Surrogate-model predictions

SiC [F-43m], Ca in interstitial configuration, q = +2, 3C; ML-HSE06; rate-limiting migration barrier: 2.3 eV